Estimated by a model fitted to DFT

Task: estimate the surrogate HSE06 result for Ta on the Ga site paired with a Ga vacancy in the -3 charge state in GaSb (F-43m) (zinc-blende).
Answer: migration energy 2.03 eV

Q: What does ML-HSE06 give for interstitial Pt diffusion in ZrSiO4 (I41/amd) (zircon-type, charge +2)?
A: The migration barrier is 1.11 eV.

Task: estimate the ML-predicted HSE06 result for Sr on Ga's site next to Zn on Ga's site in monoclinic Ga2O3 (remark: shallow levels aren't counted).
Answer: transition level above valence band (+1/0) 0.67 eV

Task: estimate the ML-estimated HSE06 result for the F_N-Na_i complex in wurtzite GaN (P63mc).
Answer: neutral-state association energy 0.44 eV

Task: estimate the estimated HSE06 result for substitutional nitrogen on the oxygen sublattice beside boron in place of one lanthanum atom in hexagonal La2O3.
Answer: energy lowering upon pairing, B_La(0) + N_O(-1) → B_La–N_O(-1) 0.52 eV

Task: estimate the ML-HSE06 result for a complex of Zr substituting for Al and one Be atom in place of a host Al atom at nearest-neighbour separation in corundum (Al2O3).
Answer: binding energy of the -1 complex 0.37 eV

Task: estimate the ML-predicted r2SCAN result for the -2 state of substitutional Se on the Ge sublattice diffusing with a Ge vacancy in germanium.
Answer: migration barrier 1.24 eV

Q: What does estimated HSE06 give for the 1NN complex of substitutional Li on the Be site with interstitial Cr in bromellite (BeO) (remark: shallow levels aren't counted)?
A: The +1/0 charge-state transition energy above the VBM is 4.72 eV.

Q: What does surrogate r2SCAN give for interstitial C atoms with charge +2 in BAs (F-43m) (zinc-blende)?
A: The diffusion barrier is 1.2 eV.

Q: What does surrogate HSE06 give for the Ta_Hf-Zn_Zr complex in HfZrO4 (Pc) (an ordered alloy) (remark: shallow levels aren't counted)?
A: The energy of the +3/+2 transition above the valence band top is 0.28 eV.

Task: estimate the ML-predicted HSE06 result for the first-neighbour pair formed by one As atom in place of a host In atom and one F atom in place of a host P atom in zinc-blende InP.
Answer: fixed-charge binding energy (q = +1) 1.51 eV

Q: What does estimated HSE06 give for the C_Al substitutional defect directly beside the Mn_Al substitutional defect in wurtzite AlN (P63mc)?
A: The binding energy (Fermi level at mid-gap) is 0.97 eV.